| Compound | Symmetry | System | Method | Remark | Result |
|---|---|---|---|---|---|
| SbO(VO4) | P212121 | - | ML-r2SCAN meta-GGA | - | effective mass (holes) 5.1 mₑ |
| Ba4In2N | I41/amd | (001) surface | ML-r2SCAN meta-GGA | - | E_surf 0.44 J m-2 |
| CaNb on a SiO2 substrate | - | - | ML-r2SCAN meta-GGA | a learned potential made the glass; this method failed a lab check | effective work function (EWF) 2.98 eV |
| BaF2(110)/Ni(111) interface | - | - | ML-r²SCAN+rVV10 with HSE06 band edges | - | φBn 3.72 eV |
| single-layer BiOI/NiTe2 interface | - | - | ML-r²SCAN+rVV10 | - | rigid work of separation 0.24 J m-2 |
| Sr6CrRh5 | Immm | - | ML-r2SCAN meta-GGA | - | bare plasma frequency ωpl 2.92 eV |
| BaSiS3 | Pnma | Si interstitial, at the chemical potential limit most favorable to the defect | ML-r²SCAN with HSE06 band edges | further charges may be stable | formation energy (EF = Eg/2) 2.86 eV |
| Ga(010) on Pt2Si(101) (ThH2 structure) | - | - | ML-r²SCAN+rVV10 | this method failed a lab check | W_sep 2.45 J m-2 |
| AlP(001) contacted by RhSn2 | - | - | ML-r2SCAN meta-GGA | - | γ_int 1.00 J m-2 |
| Tl2BaMgCl6 | Fdd2 | - | ML-r²SCAN+rVV10 | - | effective mass (holes) 2.43 mₑ |
| Be6Ge2SiO12 | P-1 | - | ML-r2SCAN meta-GGA | - | clamped-ion dielectric permittivity ε(∞) 2.99 |
| Ta0.9Si0.1O2.45 deposited on InAs | - | - | ML-r²SCAN with hybrid band edges | a learned potential made the glass; this method failed a lab check | electron injection barrier 2.63 eV |
| non-crystalline Al2O3–ZnO–HfO2 (43.9 mol% Al2O3, 36 mol% ZnO, 20.1 mol% HfO2) | - | - | ML-r²SCAN+rVV10 | a learned potential made the glass | formation energy per atom (E_form) -2.97 eV/atom |
| cubic Mn-I boracite (Mn3B7O13I) | - | - | ML-HSE06 hybrid DFT | - | clamped-ion dielectric permittivity ε(∞) 3.32 |
| Nd3Ni6Ga2 | Im-3m | - | ML-DFT (PBEsol) | - | formation energy from the elements -0.46 eV/atom |
| ordered HgAs1.5P0.5 | P212121 | (103) facet, from the bulk band edges | ML-HSE06 hybrid DFT | - | ionisation energy 5.12 eV |